Estimates for ideal, clean interfaces

ML-predicted r²SCAN+rVV10 gives ThGe(100) grown on Ba2ZnAs2(010) (remark: this method failed a lab check: work of separation) a work of separation of 0.7 J/m².
ML-predicted r²SCAN+rVV10 predicts that Cs2PtCl6(111) grown on Cu2MgSiS4(010) has a work of separation of 0.3 J/m².
ML-predicted r²SCAN+rVV10 predicts that R-3m HgIn(10-14) on P63/mmc Er(10-10) has a work of separation of 2.5 J/m².
ML-predicted r²SCAN+rVV10 predicts that V2AlC(0001) grown on Cu3Al(001) has a work of separation of 4.3 J/m².
ML-predicted r²SCAN+rVV10 gives SrGa4(112) grown on LuNiSb(100) (remark: this method failed a lab check: work of separation) a work of separation of 1.9 J/m².
ML-predicted r²SCAN+rVV10 gives P4/mmm TaRu(101) on Pn-3m SiC2N4(110) (remark: this method failed a lab check: work of separation) a work of separation of 1.2 J/m².
ML-predicted r²SCAN+rVV10 predicts that P63/mmc MnAs(10-10) on I41/amd TiO2(112) (remark: this method failed a lab check: work of separation) has a work of separation of 0.8 J/m².
ML-predicted r²SCAN+rVV10 predicts that Be(0001) on a Cu2O(111) (cuprite structure) substrate (remark: this method failed a lab check: a work of adhesion's change between two substrates) has a work of separation of 2.9 J/m².
ML-predicted r²SCAN+rVV10 gives Au(111) on ZnGa2O4(001) (spinel structure) (remark: this method failed a lab check: a work of adhesion's change between two substrates) a work of separation of 1 J/m².
ML-predicted r²SCAN+rVV10 gives VB(010) grown on BaNiO3(11-20) (remark: this method failed a lab check: work of separation) a work of separation of 3.3 J/m².
ML-predicted r²SCAN+rVV10 gives Pt2Si3(10-10) grown on BaNbO3(110) a work of separation of 1.7 J/m².
ML-predicted r²SCAN+rVV10 gives V2B3(010) grown on CdTe(100) (remark: this method failed a lab check: work of separation) a work of separation of 2 J/m².